Within ML-r2SCAN, Sc3C2O (C2/m) is found to have a shear modulus of 122 GPa. Within ML-r2SCAN, the V5Fe5Si6 (051) surface (#38) is found to have a WF of 4.49 eV.